Machine-learning estimates

Ba3Lu2WO9 [#164] was studied in ML-HSE06, where its predicted direct band gap equals 3.8 eV. Zr2FePdSb2 [#122] was studied in ML-r²SCAN, where its ΘD equals 355 K.